Estimates for ideal, clean interfaces

According to ML-estimated r²SCAN+rVV10, an orthorhombic Zr3AlN(001)/cubic Ir2P(111) junction has a work of separation of 4.15 J/m².

At the ML-estimated r²SCAN+rVV10 level, Pnma ZrPtGe(001) on Pm-3n V3Ge(111) shows a work of separation of 4.39 J/m².

At the ML-estimated r²SCAN+rVV10 level, a cubic ZrC(100)/orthorhombic ZrSi2(010) junction shows a work of separation of 2.56 J/m².

According to ML-estimated r²SCAN+rVV10, a tetragonal Pt3Ge(101)/rhombohedral NaBiO3(0001) junction (remark: this method failed a lab check: work of separation) has a work of separation of 1.58 J/m².

According to ML-estimated r²SCAN+rVV10, I4/mmm Ba3In2O6(001) on P4/nmm LaOBr(001) has a work of separation of 0.37 J/m².

At the ML-estimated r²SCAN+rVV10 level, a hexagonal InN(10-10)/tetragonal CaGeN2(110) junction shows a work of separation of 1.25 J/m².

At the ML-estimated r²SCAN+rVV10 level, a cubic HfN(100)/tetragonal WSi2(110) junction shows a work of separation of 2.71 J/m².

At the ML-estimated r²SCAN+rVV10 level, a cubic YIr2(110)/cubic Si(110) junction (remark: this method failed a lab check: work of separation) shows a work of separation of 4.33 J/m².

At the ML-estimated r²SCAN+rVV10 level, P42/mnm NiF2(100) on Fm-3m K2O(110) shows a work of separation of 1.3 J/m².

At the ML-estimated r²SCAN+rVV10 level, Im-3m Mo(100) on I4/mmm WSi2(101) shows a work of separation of 4.55 J/m².

According to ML-estimated r²SCAN+rVV10, a cubic Ta(110)/rhombohedral Bi2Se3(0001) junction (remark: this method failed a lab check: work of separation) has a work of separation of 2.81 J/m².

At the ML-estimated r²SCAN+rVV10 level, Fm-3m TaN(100) on P42/mnm MgTa2O6(100) (remark: this method failed a lab check: work of separation) shows a work of separation of 2.09 J/m².

According to ML-estimated r²SCAN+rVV10, a cubic YH2(111)/rhombohedral SrNiF6(10-10) junction (remark: this method failed a lab check: work of separation) has a work of separation of 5.58 J/m².

According to ML-estimated r²SCAN+rVV10, the Na(110)/V-terminated V2AlC(0001) interface (remark: this method has passed no lab check, and failed one on pairs that react) has a work of separation of 1.49 J/m².

At the ML-estimated r²SCAN+rVV10 level, I41/amd Mo2N(001) on I4/mcm V5Si3(110) shows a work of separation of 4.34 J/m².

According to ML-estimated r²SCAN+rVV10, the CuZn(110)/C54-structured TiSi2(111) interface (remark: this method has passed no lab check, and failed one on pairs that react) has a work of separation of 2.32 J/m².

According to ML-estimated r²SCAN+rVV10, the Bi(0001)/Al-terminated Ta2AlC(0001) interface (remark: this method has passed no lab check, and failed one on pairs that react) has a work of separation of 1.04 J/m².

At the ML-estimated r²SCAN+rVV10 level, a cubic LaNi2(111)/hexagonal CdSe(0001)B junction (remark: this method failed a lab check: work of separation) shows a work of separation of 2.14 J/m².

According to ML-estimated r²SCAN+rVV10, a tetragonal CaWO4(001)/tetragonal Ca4As2O(001) junction has a work of separation of 0.68 J/m².

According to ML-estimated r²SCAN+rVV10, the Ca(111)/B-terminated MoB2(0001) interface (remark: this method has passed no lab check, and failed one on pairs that react) has a work of separation of 3.25 J/m².

At the ML-estimated r²SCAN+rVV10 level, a monoclinic Ta6S(10-1)/rhombohedral Mo3Te4(10-11) junction shows a work of separation of 1.8 J/m².

At the ML-estimated r²SCAN+rVV10 level, an orthorhombic NiFe2O4(100) [spinel (110)]/rhombohedral CsGeI3(11-20) junction shows a work of separation of 0.56 J/m².

At the ML-estimated r²SCAN+rVV10 level, a W(100) [Im-3m]/cubic PbS(100) junction (remark: this method failed a lab check: work of separation) shows a work of separation of 2.7 J/m².

According to ML-estimated r²SCAN+rVV10, a cubic ZrRh3(111)/hexagonal Ta4AlC3(0001) junction has a work of separation of 5.21 J/m².

At the ML-estimated r²SCAN+rVV10 level, P-6m2 ZrTe(11-20) on P63/mmc Mg(10-11) shows a work of separation of 1.23 J/m².

According to ML-estimated r²SCAN+rVV10, a cubic LiTl(100)/orthorhombic PdGe(111) junction has a work of separation of 2.02 J/m².

According to ML-estimated r²SCAN+rVV10, a cubic Ni(111)/cubic LiGa(111) junction has a work of separation of 2.31 J/m².

According to ML-estimated r²SCAN+rVV10, a hexagonal LaGa2(10-11)/hexagonal NiSb(10-11) junction has a work of separation of 2.24 J/m².

At the ML-estimated r²SCAN+rVV10 level, a cubic LaMg2(111)/cubic Mo3Ga(111) junction shows a work of separation of 3.03 J/m².

At the ML-estimated r²SCAN+rVV10 level, the NiAl(110)/Ta2O5(100) interface (remark: this method failed a lab check: a work of adhesion's change between two substrates) shows a work of separation of 0.84 J/m².

At the ML-estimated r²SCAN+rVV10 level, an orthorhombic TiGe2(111)/cubic Pd3Sn(100) junction shows a work of separation of 3.23 J/m².

According to ML-estimated r²SCAN+rVV10, I41/amd Sn(110) on Cmcm FeAl6(001) has a work of separation of 1.76 J/m².